Estimates, from a fitted model

Columns: ML-estimated band gap [eV]; ML-estimated melting point [K]; ML-estimated high-frequency dielectric constant
HoTaS4 (C2/c) is 1.65, 1700, 8.4
CePrO<sub>3</sub> (cerium praseodymium oxide) is 2.38, 2500, 4.16
RbZrCu<sub>0.75</sub>Ni<sub>0.25</sub>Se<sub>3</sub> is 0.75, 1300, 8.2
Rb<sub>2</sub>ZrBr<sub>2</sub>F<sub>4</sub> is 4.77, 970, 2.52
Ba<sub>4</sub>TlTaO<sub>8</sub> (barium thallium tantalum oxide) is 2.79, 1900, 4.22
GaCuTeO is 1.10, 1100, 8.3
Ba<sub>2</sub>ZrSe<sub>1.8</sub>Te<sub>0.2</sub>O<sub>2</sub> is 1.90, 1800, 5.6
La<sub>2</sub>Eu<sub>3</sub>Al<sub>2</sub>H<sub>18</sub> (lanthanum europium aluminum hydride) is 1.72, 1000, 5.9
Sr3Sn0.5Bi2.5Se8 (Pnma) is 0.78, 1200, 11.2
Cu<sub>2</sub>TeS<sub>3</sub> is 1.32, 830, 9.0
Rb<sub>2</sub>AgBiBr<sub>5.77</sub>I<sub>0.23</sub> is 2.13, 770, 4.63
NdFeWO<sub>6</sub> (neodymium iron tungsten oxide) is 2.11, 1700, 4.96
Ge<sub>2</sub>Ga<sub>2</sub>S<sub>5</sub> is 2.29, 950, 6.8
Mn<sub>0.1</sub>Mg<sub>0.9</sub>As (manganese magnesium arsenide) is 1.17, 1300, 10.2
La3Bi0.95Gd0.05O3 is 0.78, 2000, 8.8
NaNb<sub>3</sub>(SeO<sub>6</sub>)<sub>2</sub> is 3.52, 1200, 4.36
DyTi<sub>2</sub>SbO<sub>8</sub> is 3.41, 1800, 4.59
NdFeS<sub>2</sub>O is 1.14, 1500, 7.8
AlTlTe2 is 1.27, 1100, 9.7
Li<sub>3.7</sub>Fe<sub>1.3</sub>TeO<sub>6</sub> is 2.46, 1200, 3.84
Yb(SbSe<sub>2</sub>)<sub>2</sub> is 0.63, 1100, 15.1
Cu2HgGeTe3.4S0.6 is 0.56, 900, 13.1
Na<sub>0.7</sub>K<sub>0.3</sub>Pr<sub>2</sub>NbO<sub>6</sub> is 3.92, 2000, 4.21
AgSeO4 is 1.20, 680, 5.6
BaDyKSe3 is 2.91, 1600, 4.98
hexagonal Ga<sub>0.95</sub>In<sub>0.05</sub>N (gallium indium nitride) (P6<sub>3</sub>mc) is 3.09, 2100, 5.1
Cu<sub>0.9</sub>Ni<sub>0.1</sub>GeO<sub>3</sub> is 3.40, 1500, 3.55
NiBi<sub>2</sub>O<sub>4</sub> (nickel bismuth oxide) is 2.48, 1300, 5.4
Tl<sub>2</sub>InAlSe<sub>4</sub> (thallium indium aluminum selenide) is 1.59, 1100, 7.8
Cs<sub>3</sub>CoC<sub>6</sub>N<sub>6</sub> is 4.94, 700, 2.61
Cu<sub>1.97</sub>Zn<sub>0.98</sub>Ge<sub>0.0882</sub>Zr<sub>0.0018</sub>Si<sub>0.93</sub>Se<sub>4</sub> is 2.07, 1200, 7.4
Cu<sub>1.92</sub>Ag<sub>0.08</sub>GaAlS<sub>4</sub> is 2.92, 1500, 5.8